Q: What does ML-DD-RSH-CAM with spin-orbit coupling give for K₂Cr₂PbS₅ (P2₁/c)?
A: The estimated band gap E_g is 2.1 eV.

Task: estimate the ML-HSE06 hybrid DFT result for KTlBa₂I₆ (R3).
Answer: estimated band gap E_g 4.4 eV

Q: What does ML-HSE06 hybrid DFT give for LiAgCdSnSe4 (Pc)?
A: The estimated band gap E_g is 1.8 eV.

Task: estimate the ML-HSE06 hybrid DFT result for MnGeF6 (P21/c).
Answer: estimated band gap E_g 5.1 eV

Task: estimate the ML-HSE06 hybrid DFT result for caesium oxalate (Cs₂C₂O₄) (Pbam).
Answer: estimated band gap E_g 4.9 eV

Task: estimate the ML-G0W0 with spin-orbit coupling result for Ca4Cd8Zn4OTe15 (P1).
Answer: estimated band gap E_g 2.0 eV

Q: What does ML-HSE06 hybrid DFT give for PbSnCl₄ (P2/c)?
A: The estimated band gap E_g is 3.7 eV.

Q: What does ML-HSE06 hybrid DFT give for K₁₅Si₂Hg₂Pb₆F₅₁ (Cm)?
A: The estimated band gap E_g is 4.4 eV.

Task: estimate the ML-HSE06 hybrid DFT result for K₂MgSnO₄ (Fmmm).
Answer: estimated band gap E_g 4.0 eV

Task: estimate the ML-HSE06 hybrid DFT result for ordered CsKPaSb₂.₅As₀.₅ (R-3m).
Answer: estimated band gap E_g 1.1 eV

Q: What does ML-HSE06 hybrid DFT give for Ca₃Pr₄C₂Br₁₀ (C2/m) (remark: 4f levels left out)?
A: The estimated band gap E_g is 1.8 eV.

Q: What does ML-HSE06 hybrid DFT give for Cu₅FeRh₆O₁₃ (P3m1)?
A: The estimated band gap E_g is 2.0 eV.

Q: What does ML-HSE06+D3 give for BiTeCl (P63mc)?
A: The estimated band gap E_g is 1.7 eV.

Task: estimate the ML-evGW0 result for delafossite AuAlO₂ (R-3m).
Answer: estimated band gap E_g 2.0 eV

Task: estimate the ML-HSE06 hybrid DFT result for Si4H12C3N3 (R-3c).
Answer: estimated band gap E_g 5.1 eV

Task: estimate the ML-HSE06 hybrid DFT result for BaSr2P2S6 (Cc).
Answer: estimated band gap E_g 3.4 eV

Q: What does ML-HSE06 hybrid DFT give for MnPtGaO₆ (Pc)?
A: The estimated band gap E_g is 0.4 eV.

Q: What does ML-HSE06 hybrid DFT give for ScCa2CSb (P4/mmm)?
A: The estimated band gap E_g is 0.0 eV.

Task: estimate the ML-HSE06 hybrid DFT result for SrLa₂TlO₄N (I4/mcm).
Answer: estimated band gap E_g 1.6 eV

Q: What does ML-HSE06 with spin-orbit coupling give for Sr9Ca6Ni10As9P6 (P-1)?
A: The estimated band gap E_g is 0.0 eV.

Q: What does ML-DD-r2SCANH with spin-orbit coupling give for Mg2ZnS3 (Cmc21)?
A: The estimated band gap E_g is 5.2 eV.

Q: What does ML-HSE06 hybrid DFT give for Sr2Ru2Si2C (C2/m)?
A: The estimated band gap E_g is 0.0 eV.

Task: estimate the ML-HSE06 hybrid DFT result for Ag₂WTe₄O₁₂ (C2/c).
Answer: estimated band gap E_g 3.8 eV

Task: estimate the ML-HSE06 hybrid DFT result for RbAlSe₂ (Fddd).
Answer: estimated band gap E_g 3.7 eV

Q: What does ML-HSE06 hybrid DFT give for PaOSBr (R3m)?
A: The estimated band gap E_g is 2.4 eV.

Task: estimate the ML-HSEsol result for ordered Hf₀.₅Zr₀.₅SnO₃ (P2₁/m).
Answer: estimated band gap E_g 2.7 eV

Q: What does ML-HSE06 hybrid DFT give for La4Zn4Te4SeSO4 (Cc)?
A: The estimated band gap E_g is 2.6 eV.

Task: estimate the ML-GW (G0W0 from HSE06) result for PbNd₂Ge₂S₈ (Cc) (remark: 4f levels left out).
Answer: estimated band gap E_g 3.6 eV

Q: What does ML-GW (G0W0 from r2SCAN) give for lithium bromide (LiBr) (P6₃mc)?
A: The estimated band gap E_g is 8.0 eV.

Q: What does ML-HSE06 hybrid DFT give for Ra₃Mn₂Co₃Ag₃F₂₆ (P2₁)?
A: The estimated band gap E_g is 1.7 eV.

Task: estimate the ML-HSE06 hybrid DFT result for Na₄AsP₃S₁₂ (P2₁/m).
Answer: estimated band gap E_g 3.0 eV

Task: estimate the ML-G0W0 with spin-orbit coupling result for ZrTe₂O₅F₂ (Cmme).
Answer: estimated band gap E_g 5.4 eV